These calculated values have been blurred a little, so none is exact.

The approximate r2SCAN+rVV10 with HSE06 band edges value of the conduction band offset of CoCr2O4 with respect to MoSe2 for Fd-3m CoCr2O4(111) on P63/mmc MoSe2(0001) is 1.43 eV.
For Fe migration by the interstitial mechanism in Al2O3 (R-3c, corundum, charge +3, unpaired electrons: 1) (remark: 1 of the search's elastic bands or relaxations gave no result, which could hide a lower path; If the spin changes on the way, to 3 unpaired electrons, the barrier in r2SCAN in the smaller cell could be as low as 3.35 eV; If the spin changes on the way, to 5 unpaired electrons, the barrier in r2SCAN could be as low as 2.87 eV; In HSE06 the form with 5 unpaired electrons is 0.38 eV lower, and its own barrier is 2.80 eV), the approximate DFT-r2SCAN activation barrier for 3D migration (upper bound) is 4.27 eV.
The electron SBH shift for the As-doped a-Ti0.50Si0.50/Si contact (sample 4, dopant on Si site 1 in the film, coordination 1 Ti + 3 Si), according to approximate r2SCAN (VASP, relaxed, k points: 4), is about 0.0 eV.
The predicted minimum segregation energy for Zr in Rh at 550 K, using approximate DFT-r2SCAN, is about -0.85 eV.
The interfacial work of separation that approximate r2SCAN+rVV10 assigns to the trigonal Sc2C(0001)/orthorhombic IrGe(001) interface is about 4.2 J/m².
